Task: estimate the ML-r2SCAN+rVV10 result for a (021)-oriented surface of orthorhombic AlO6SbSr2 (Cmcm).
Answer: surface energy 1.6 J/m²